Surrogate-model predictions

Formula, Functional, Remark, Work of separation [J/m^2]
Ti(0001) on S-ended Ti2SC(0001) (211 MAX structure), estimated r²SCAN+rVV10, "this method has passed no lab check, and failed one on pairs that react", 3.84